Properties predicted by machine learning for possibly hypothetical materials (not simulated directly).

Within an ML model of the study of a defect (r2SCAN, against HSE06's band edges, with one trapped carrier's self-interaction removed), V(O) in Sr2TiO4 (Imma, no. 74) (remark: further charges may be stable) is found to have an energy of formation of the defect with the Fermi energy at the gap centre, in the growth limit that favours it of -2.4 eV. Within an ML model of the study of a defect (r2SCAN, against HSE06's band edges, with one trapped carrier's self-interaction removed), H(i) in LuNbO4 (C2/c, no. 15) (remark: further charges may be stable) is found to have an energy of formation of the defect with the Fermi energy at the gap centre, in the growth limit that favours it of 0.8 eV. Sn(As) in MgSiAs2 (I-42d, no. 122) (at the chemical potential limit most favorable to the defect) was studied in ML-r2SCAN with HSE06 band edges (remark: further charges may be stable), where its formation energy for E_F in the middle of the band gap equals 1.7 eV. V(Sb) in NaGeSb (P6_3mc, no. 186) (at the chemical potential limit most favorable to the defect) was studied in ML-r2SCAN with HSE06 band edges (remark: further charges may be stable), where its formation energy for E_F in the middle of the band gap equals 1.3 eV. Within ML-r2SCAN with HSE06 band edges, Hg(Mg) in Mg2HgS3 (Cc, no. 9) (at the chemical potential limit most favorable to the defect) (remark: further charges may be stable) is found to have a formation energy for E_F in the middle of the band gap of 0.1 eV. Se on P's site in ZnP2 (P21/c) (in the growth that favours it most) was studied in ML-r2SCAN with HSE06 band edges (remark: further charges may be stable), where its formation energy for E_F in the middle of the band gap equals 1.6 eV. Cl(O) in Y2Si2O7 (P2_1/c, no. 14) (at the chemical potential limit most favorable to the defect) was studied in ML-r2SCAN with HSE06 band edges (remark: further charges may be stable), where its formation energy for E_F in the middle of the band gap equals 1.4 eV. Within ML-r2SCAN with HSE06 band edges, V(N) in Li4Ca2MgHf2N6 (C2/m, no. 12) (at the chemical potential limit most favorable to the defect) (remark: further charges may be stable) is found to have a formation energy for E_F in the middle of the band gap of 0.5 eV. Within ML-r2SCAN with HSE06 band edges, F(S) in Cu2ZnSiSe2S2 (C2, no. 5) (at the chemical potential limit most favorable to the defect) (remark: further charges may be stable) is found to have a formation energy for E_F in the middle of the band gap of 1.8 eV. Within ML-r2SCAN with HSE06 band edges, interstitial Hg in HgRh2S4 (Amm2) (in the growth that favours it most) (remark: further charges may be stable) is found to have a formation energy for E_F in the middle of the band gap of 2.3 eV. Na(Sr) in SrSO4 (Pnma, no. 62) (at the chemical potential limit most favorable to the defect) was studied in ML-r2SCAN with HSE06 band edges (remark: further charges may be stable), where its formation energy for E_F in the middle of the band gap equals -1.4 eV. N(Se) in Zn3BeSe4 (P-43m, no. 215) (at the chemical potential limit most favorable to the defect) was studied in ML-r2SCAN with HSE06 band edges (remark: further charges may be stable), where its formation energy for E_F in the middle of the band gap equals 2.1 eV. F(O) in CaBi2O4 (Pbcm, no. 57) (at the chemical potential limit most favorable to the defect) was studied in ML-r2SCAN with HSE06 band edges (remark: further charges may be stable), where its formation energy for E_F in the middle of the band gap equals -0.1 eV. Within an ML model of the study of a defect (r2SCAN, against HSE06's band edges, with one trapped carrier's self-interaction removed), H(i) in BeTiO3 (Pnma, no. 62) (remark: further charges may be stable) is found to have an energy of formation of the defect with the Fermi energy at the gap centre, in the growth limit that favours it of 0.0 eV. H(i) in Ca4GdO(BO3)3 (Cm, no. 8) (at the chemical potential limit most favorable to the defect) was studied in ML-r2SCAN with HSE06 band edges (remark: further charges may be stable), where its formation energy for E_F in the middle of the band gap equals 1.4 eV. Within ML-r2SCAN with HSE06 band edges, Se(P) in Zn7P10 (Fdd2, no. 43) (at the chemical potential limit most favorable to the defect) (remark: further charges may be stable) is found to have a formation energy for E_F in the middle of the band gap of 0.4 eV. Br on O's site in Sn2O3 (R-3) (in the growth that favours it most) was studied in ML-r2SCAN+rVV10 with HSE06 band edges (remark: further charges may be stable), where its formation energy for E_F in the middle of the band gap equals 1.7 eV. Within ML-r2SCAN with HSE06 band edges, Si(N) in Mg3SbN (P-3m1, no. 164) (at the chemical potential limit most favorable to the defect) (remark: further charges may be stable) is found to have a formation energy for E_F in the middle of the band gap of 3.2 eV. Within ML-r2SCAN+rVV10 with HSE06 band edges, Zn on As's site in ZnInAsSe (Pca21) (in the growth that favours it most) (remark: further charges may be stable) is found to have a formation energy for E_F in the middle of the band gap of 1.9 eV. Li(Zn) in ZnGa4As4S (R3m, no. 160) (at the chemical potential limit most favorable to the defect) was studied in ML-r2SCAN with HSE06 band edges (remark: further charges may be stable), where its formation energy for E_F in the middle of the band gap equals -0.2 eV. Fe(S) in Ca4PbS5 (C2/m, no. 12) (at the chemical potential limit most favorable to the defect) was studied in ML-r2SCAN+rVV10 with HSE06 band edges (remark: further charges may be stable), where its formation energy for E_F in the middle of the band gap equals 3.1 eV. Within ML-r2SCAN with HSE06 band edges, F(O) in MgSiO3 (C2/c, no. 15) (at the chemical potential limit most favorable to the defect) (remark: further charges may be stable) is found to have a formation energy for E_F in the middle of the band gap of 0.4 eV. Within ML-r2SCAN with HSE06 band edges, C(Sb) in Bi3SbO7 (P-1, no. 2) (at the chemical potential limit most favorable to the defect) (remark: further charges may be stable) is found to have a formation energy for E_F in the middle of the band gap of 2.2 eV. Within ML-r2SCAN with HSE06 band edges, Pd on Ga's site in Sr2ScGaS5 (Cmc21) (in the growth that favours it most) (remark: further charges may be stable) is found to have a formation energy for E_F in the middle of the band gap of 1.0 eV.